A fitted model's guesses for possibly hypothetical materials:

1. monoclinic KNa3Ag4H8O8 in Pm, #6: ML-r2SCAN+rVV10 predicted band-gap energy 1.56 eV
2. orthorhombic Pd2AuCd8(121) surface in Immm, #71: ML-DFT (r2SCAN) vacuum work function 4.21 eV
3. amorphous B53Co29Zr9Hf9: ML-DFT (r2SCAN) (remark: a learned potential made the glass; the modulus is about 15% above a fully relaxed glass's) tensile modulus 225 GPa
4. junction between In0.6875Al0.3125As0.1875P0.8125 and In0.3125Al0.625Ga0.0625As0.375Sb0.625, pseudomorphic on In0.75Al0.25As(001): ML-HSE06 with spin–orbit coupling (remark: this method failed a lab check) valence-band offset (In0.6875Al0.3125As0.1875P0.8125 minus In0.3125Al0.625Ga0.0625As0.375Sb0.625) -0.64 eV
5. tetragonal Ca3Ga2O6(001) surface in I4/mmm, #139: ML-r2SCAN+rVV10 ionization energy 4.83 eV
6. Sb(0001) on MoN(10−10) (δ-MoN structure): ML-r2SCAN+rVV10 (remark: this method failed a lab check) ideal work of separation 0.65 J m-2
7. ScZnCo10Pt8 in I-4m2: ML-DFT (r2SCAN) shear elastic modulus 80 GPa
8. CsCuBeS2 in Cmme: ML-HSE06+D3 predicted band-gap energy 3.06 eV